Estimates, from a fitted model

For each compound: ML-estimated band gap [electronvolts]; ML-estimated melting temperature T_m [K]; ML-estimated thermal conductivity κ [W/(m K)]
silver aluminum gallium telluride (AgAl0.6Ga0.4Te2) 1.76, 1058, 0.99
sodium thulium vanadium oxide (Na3TmV2O8) 3.56, 1411, 2.59
Ba0.2Sr1.8ZnWO6 3.65, 1908, 2.37
barium scandium silver telluride (BaScAgTe3) 1.10, 1394, 0.81
Co(BO2)3 3.50, 1424, 12.2
potassium aluminum silver sulfide (K2Al3AgS6) 3.40, 1156, 0.97
potassium rubidium tin sulfide (KRbSnS3) 2.84, 909, 0.92
praseodymium indium scandium oxide (PrIn0.1Sc0.9O3) 5.39, 2348, 3.12
thallium gadolinium bismuth telluride (TlGd0.05Bi0.95Te2) 0.18, 948, 0.84
Dy0.98Pr0.02TiO3Cl 3.56, 1782, 2.59
rubidium copper molybdenum sulfide (RbCu3MoS4) 1.91, 1245, 1.51
La3Cr2Sb3Te9S6 0.40, 1175, 1.57
Ba2H3I0.8O0.2 3.09, 1146, 1.73
GeBi2I2O11 3.22, 939, 1.20
RbPCd0.02Pb0.98O4 4.26, 1109, 1.06
InGaNiO4 2.94, 2028, 6.9